Q: What does ML-r2SCAN give for calcium hydride (CaH2) (space group Pbcn)?
A: The modulus of elasticity in shear is 30.9 GPa.